{"compound": "amorphous 51.7SiO₂·33.3MgO·14.9Sc₂O₃", "method": "ML-r2SCAN", "remark": "a learned potential made the glass", "estimated gap with tail states [eV]": 4.3}
{"compound": "zircon-type HfSiO₄", "system": "point defect Al_Si", "method": "ML-r2SCAN", "remark": "further charges may be stable", "transition level above valence band (+1/0) [eV]": 0.1}
{"compound": "orthorhombic CaBr₂(110) covered by rhombohedral Ga₂O₃(0001), fit 2", "method": "ML-r2SCAN+rVV10", "remark": "this method failed a lab check", "work of separation [J/m²]": 0.7}
{"compound": "Ca", "space_group": "P63/mmc", "system": "dilute Si solute", "method": "ML-r2SCAN", "heat of solution from its element [eV]": -0.6}
{"compound": "a-Si₀.₅₃Al₀.₄₁Sc₀.₀₆O₁.₀₇₄N₀.₄₆", "method": "an ML model of a learned potential", "density [g/cm³]": 2.8}
{"compound": "orthorhombic CoSO₄ (001) surface", "space_group": "Cmcm", "system": "from the bulk band edges", "method": "ML-r2SCAN+U", "ionization potential [eV]": 6.6}
{"compound": "monoclinic C₅H₁₁NPtO₇S", "space_group": "P2₁", "method": "ML-r2SCAN+rVV10", "estimated band gap [eV]": 3.0}
{"compound": "Ba₀.₅Ca₀.₅Zr₀.₅Hf₀.₅O₃/KTaO₃ heterojunction, coherently strained to (001)-oriented Ba₀.₅Sr₀.₅Sn₀.₂₅Ge₀.₇₅O₃", "method": "an ML model of a dielectric-dependent hybrid + SOC", "remark": "this method failed a lab check", "hole barrier from the first layer into the second [eV]": -0.1}